# ML estimates (not simulated directly)

[ML-r2SCAN with HSE06 band edges] O25P6Si5 (R-3), Si-site N (N_Si) (remark: further charges may be stable): transition level ε(0/−1) measured from the VBM = 3.16 eV
[ML-r2SCAN+rVV10 with HSE06 band edges] MgZnTe2 (P3m1), Li on Zn's site (remark: further charges may be stable): transition level ε(0/−1) measured from the VBM = 0.19 eV
[ML-DD-RSH-CAM] CeO2 (Pbcn), Ce-site Al (Al_Ce) (remark: further charges may be stable): transition level ε(0/−1) measured from the VBM = 1.82 eV
[ML-HSE06 hybrid DFT] BaBiO6Sb (P-31c), O-site N (N_O) (remark: further charges may be stable): transition level ε(0/−1) measured from the VBM = 2.42 eV
[ML-DD-RSH-CAM] AsB (F-43m), As-site C (C_As) (remark: further charges may be stable): transition level ε(0/−1) measured from the VBM = 0.05 eV
[ML-r2SCAN+rVV10 with HSE06 band edges] CaDy2Te4 (C2/m), Te-site N (N_Te) (remark: further charges may be stable; 4f levels left out): transition level ε(0/−1) measured from the VBM = 0.02 eV
[ML-r2SCAN with HSE06 band edges] AgCu2S4Sb (I-42m), Cu-site vanadium (remark: further charges may be stable): transition level ε(0/−1) measured from the VBM = 0.69 eV
[ML-r2SCAN with HSE06 band edges] Nb2O7Sr2 (C2/m), Sr-site Be (Be_Sr) (remark: further charges may be stable): transition level ε(0/−1) measured from the VBM = 5.28 eV
[ML-r2SCAN with HSE06 band edges] Ca9H16O18 (C2/m), vacant H site (Va_H) (remark: further charges may be stable): transition level ε(0/−1) measured from the VBM = 1.93 eV
[ML-r2SCAN with HSE06 band edges] Dy2ZnS4 (Pnma), Mg on Dy's site (remark: further charges may be stable; 4f levels left out): transition level ε(0/−1) measured from the VBM = 0.42 eV
[ML-r2SCAN+rVV10 with HSE06 band edges] S5Sc2Sn (C2/m), S-site As (As_S) (remark: further charges may be stable): transition level ε(0/−1) measured from the VBM = 0.94 eV
[ML-r2SCAN with HSE06 band edges] Cs8Nb7O24V (R3), Cs-on-vanadium antisite defect (Cs_V) (remark: further charges may be stable): transition level ε(0/−1) measured from the VBM = 1.66 eV
[ML-DD-RSH-CAM] As2SiZn (I-42d), Zn-site In (In_Zn) (remark: further charges may be stable): transition level ε(0/−1) measured from the VBM = 1.89 eV
[ML-r2SCAN meta-GGA] Al3P3Si2 (R3m), Al-on-P antisite defect (Al_P) (remark: further charges may be stable): transition level ε(0/−1) measured from the VBM = 0.87 eV
[ML-r2SCAN+rVV10 with HSE06 band edges] ordered MoSe0.5S1.5 (P3m1), Mo-site Nb (Nb_Mo) (remark: further charges may be stable): transition level ε(0/−1) measured from the VBM = 0.07 eV
[ML-HSE06 hybrid DFT] sinoite (N2OSi2), vacant O site (Va_O) (remark: further charges may be stable): transition level ε(0/−1) measured from the VBM = 5.82 eV
[ML-r2SCAN+rVV10 with HSE06 band edges] Bi3LaMg3 (R-3), Mg-site Li (Li_Mg) (remark: further charges may be stable): transition level ε(0/−1) measured from the VBM = 0.00 eV
[ML-r2SCAN with HSE06 band edges] Hf3Ra4Se10 (Fmm2), Se-site N (N_Se) (remark: further charges may be stable): transition level ε(0/−1) measured from the VBM = 0.25 eV
[ML-r2SCAN+rVV10 with HSE06 band edges] Na3BS3 (C2/c), N on S's site (remark: further charges may be stable): transition level ε(0/−1) measured from the VBM = 1.68 eV
[ML-HSE06 hybrid DFT] In2O9Sc4 (P-3c1), Sc-site Be (Be_Sc) (remark: further charges may be stable): transition level ε(0/−1) measured from the VBM = 0.97 eV
[ML-r2SCAN with HSE06 band edges] MgP2O6 (C2/c), F on O's site (remark: further charges may be stable): transition level ε(0/−1) measured from the VBM = 4.79 eV
[ML-HSE06 hybrid DFT] AgCuS4Y2 (I-4), vacant Ag site (Va_Ag) (remark: further charges may be stable): transition level ε(0/−1) measured from the VBM = 0.12 eV
[ML-r2SCAN with HSE06 band edges] KMgF3 (Pm-3m), interstitial H (remark: further charges may be stable): transition level ε(0/−1) measured from the VBM = 7.12 eV
[ML-r2SCAN with HSE06 band edges] CdMg2Te4Zn (I-42m), Cd-site In (In_Cd) (remark: further charges may be stable): transition level ε(0/−1) measured from the VBM = 2.14 eV